# ML estimates for known or invented materials (not simulated directly)

[ML-r2SCAN] amorphous Sn27.7Hf5.7O66.7 (remark: a learned potential made the glass): static dielectric constant = 15.3